{"formula": "monoclinic Zr2TaS6", "sg": "C2/m, #12", "xc": "ML-r2SCAN+rVV10", "total solar absorptance of an opaque surface [%]": 66}
{"formula": "orthorhombic CaNb10In", "sg": "Pmmm, #47", "xc": "ML-r²SCAN", "total solar absorptance of an opaque surface [%]": 35}
{"formula": "rhombohedral CaCo2Zn", "sg": "R3m, #160", "xc": "ML-r²SCAN", "total solar absorptance of an opaque surface [%]": 44}
{"formula": "rhombohedral Sc2Pt5Zn12", "sg": "R-3m, #166", "xc": "ML-r²SCAN", "total solar absorptance of an opaque surface [%]": 34}
{"formula": "cubic Sr3Pd4Al4", "sg": "I-43m, #217", "xc": "ML-r²SCAN", "total solar absorptance of an opaque surface [%]": 37}
{"formula": "trigonal Y8In6Fe3Si4Pd11", "sg": "P-3m1, #164", "xc": "ML-r²SCAN", "total solar absorptance of an opaque surface [%]": 43}
{"formula": "ScS2InSi", "sg": "P4/nmm", "xc": "ML-r²SCAN", "total solar absorptance of an opaque surface [%]": 53}
{"formula": "tetragonal LaMgSn", "sg": "I4/mmm, #139", "xc": "ML-r²SCAN", "total solar absorptance of an opaque surface [%]": 52}
{"formula": "tetragonal Sr5AgRu4", "sg": "P4/mmm, #123", "xc": "ML-r²SCAN", "total solar absorptance of an opaque surface [%]": 42}
{"formula": "cubic ErIr4Ag", "sg": "F-43m, #216", "xc": "ML-r²SCAN", "total solar absorptance of an opaque surface [%]": 32}
{"formula": "Y4TaN4", "sg": "I4/m", "xc": "ML-r²SCAN", "total solar absorptance of an opaque surface [%]": 58}
{"formula": "tetragonal IrAu7Zn8Sn8", "sg": "P-42m, #111", "xc": "ML-r²SCAN", "total solar absorptance of an opaque surface [%]": 28}
{"formula": "tetragonal ordered BaPt2Sn1.5Ge0.5", "sg": "P-4m2, #115", "xc": "ML-r²SCAN", "total solar absorptance of an opaque surface [%]": 37}
{"formula": "hexagonal Mg4Pt2InP", "sg": "P-6m2, #187", "xc": "ML-r²SCAN", "total solar absorptance of an opaque surface [%]": 46}
{"formula": "triclinic Ca6AgSn6Pt9Rh", "sg": "P-1, #2", "xc": "ML-r²SCAN", "total solar absorptance of an opaque surface [%]": 40}
{"formula": "NiRh2Os4", "sg": "I4/mmm", "xc": "ML-r²SCAN", "total solar absorptance of an opaque surface [%]": 23}
{"formula": "AlGa3", "sg": "I4/mmm", "xc": "ML-r²SCAN", "total solar absorptance of an opaque surface [%]": 9}
{"formula": "rhombohedral KAmTe2", "sg": "R-3m, #166", "xc": "ML-r2SCAN+rVV10", "total solar absorptance of an opaque surface [%]": 77}
{"formula": "orthorhombic MgGa3S", "sg": "Cmce, #64", "xc": "ML-r²SCAN", "total solar absorptance of an opaque surface [%]": 42}
{"formula": "Ba2Ca4AlIn2Ge6", "sg": "Cmm2", "xc": "ML-r²SCAN", "total solar absorptance of an opaque surface [%]": 53}
{"formula": "cubic CoRuAlP", "sg": "F-43m, #216", "xc": "ML-r²SCAN", "total solar absorptance of an opaque surface [%]": 49}
{"formula": "rhombohedral V3Nb3As2", "sg": "R32, #155", "xc": "ML-r²SCAN", "total solar absorptance of an opaque surface [%]": 37}
{"formula": "orthorhombic CaNbO3", "sg": "Imma, #74", "xc": "ML-r²SCAN", "total solar absorptance of an opaque surface [%]": 41}
{"formula": "trigonal RbLa3PuTe6Au4", "sg": "P-3m1, #164", "xc": "ML-r²SCAN", "total solar absorptance of an opaque surface [%]": 70}
{"formula": "rhombohedral Y2Nb2C3", "sg": "R-3m, #166", "xc": "ML-r²SCAN", "total solar absorptance of an opaque surface [%]": 51}
{"formula": "hexagonal Tc4SiC2As", "sg": "P-6m2, #187", "xc": "ML-r²SCAN", "total solar absorptance of an opaque surface [%]": 46}
{"formula": "monoclinic TiZn3Ni3Rh8", "sg": "C2/m, #12", "xc": "ML-r²SCAN", "total solar absorptance of an opaque surface [%]": 31}
{"formula": "hexagonal Zr3Pd2PtLa3", "sg": "P-62m, #189", "xc": "ML-r²SCAN", "total solar absorptance of an opaque surface [%]": 40}
{"formula": "tetragonal MgAu2Zn4", "sg": "P42/mnm, #136", "xc": "ML-r²SCAN", "total solar absorptance of an opaque surface [%]": 25}
{"formula": "Y2O4Al3", "sg": "Cmce", "xc": "ML-r²SCAN", "total solar absorptance of an opaque surface [%]": 57}
{"formula": "rhombohedral SrPdPt2", "sg": "R-3m, #166", "xc": "ML-r²SCAN", "total solar absorptance of an opaque surface [%]": 38}
{"formula": "orthorhombic Ta3Ti7N5", "sg": "Imm2, #44", "xc": "ML-r²SCAN", "total solar absorptance of an opaque surface [%]": 43}